Machine-learning estimates for materials that may not exist

MoMn4Sn (No. 216) by ML-r2SCAN => reflectance (dip in reflectance) 54.2 %
Cr2Rh2C (No. 166) by ML-r2SCAN => reflectance (dip in reflectance) 61.3 %
Ca2PtAuAl4 (No. 38) by ML-r2SCAN => reflectance (dip in reflectance) 46.6 %
LaCaAu2Al (No. 2) by ML-r2SCAN => reflectance (dip in reflectance) 44.8 %
Co3Ru (No. 221) by ML-r2SCAN => reflectance (dip in reflectance) 58.5 %
Ag2AuIn2 (No. 12) by ML-r2SCAN => reflectance (dip in reflectance) 72.4 %
Co2Ni5Pt2 (No. 12) by ML-r2SCAN => reflectance (dip in reflectance) 63.4 %
Y2RhIrAu2 (No. 26) by ML-r2SCAN => reflectance (dip in reflectance) 50.4 %
Ti2VNiPd2 (P3m1) by ML-r2SCAN => reflectance (dip in reflectance) 51.9 %
Ba5Ca15Au3O (No. 25) by ML-r2SCAN => reflectance (dip in reflectance) 47.6 %
Sr2CuSi2 (No. 12) by ML-r2SCAN => reflectance (dip in reflectance) 36.4 %
AuSb3 (No. 65) by ML-r2SCAN => reflectance (dip in reflectance) 81.0 %
Ba4Rh2ZrAu (P-6m2) by ML-r²SCAN+rVV10 => reflectance (dip in reflectance) 39.9 %
YC18 (P-62m) by ML-r²SCAN+rVV10 => reflectance (dip in reflectance) 12.3 %
YbAgSn (No. 189) by ML-r2SCAN => reflectance (dip in reflectance) 43.8 %
TaCr4Al (No. 216) by ML-r2SCAN => reflectance (dip in reflectance) 58.3 %
Ca2Pd5Zn2In (P4/mbm) by ML-r2SCAN => reflectance (dip in reflectance) 47.8 %
NbPd5Au (No. 123) by ML-r2SCAN => reflectance (dip in reflectance) 58.9 %
Sc12Os6Te (No. 204) by ML-r2SCAN => reflectance (dip in reflectance) 46.8 %
Na3HgBi (P21/m) by ML-r²SCAN+rVV10 => reflectance (dip in reflectance) 41.0 %
Ti2ZnGa3 (Cmmm) by ML-r2SCAN => reflectance (dip in reflectance) 45.9 %
Y2MgZr4Zn3 (P-4m2) by ML-r2SCAN => reflectance (dip in reflectance) 52.0 %
La2GeSn3 (Fmmm) by ML-r2SCAN => reflectance (dip in reflectance) 50.3 %
Ba5Mg3Zn3Cu (P4/mmm) by ML-r2SCAN => reflectance (dip in reflectance) 52.8 %